- Ga2 Na2 Se1 Te3 (C2, no. 5), Na vacancy defect (VNa): ML-hybrid DFT (HSE06) (remark: further charges may be stable) (0/-) acceptor level above the valence band 0.23 eV
- Ba2 O8 Sn3 (C2/m, no. 12), N replacing O (NO): ML-hybrid DFT (HSE06) (remark: further charges may be stable) (0/-) acceptor level above the valence band 1.93 eV
- copper aluminum oxide (R-3m, no. 166), vanadium replacing Cu: ML-r2SCAN with HSE06 band edges (remark: further charges may be stable) (0/-) acceptor level above the valence band 3.14 eV
- indium sulfide (Cc, no. 9), Mg replacing S (MgS): ML-hybrid DFT (HSE06) (remark: further charges may be stable) (0/-) acceptor level above the valence band 2.08 eV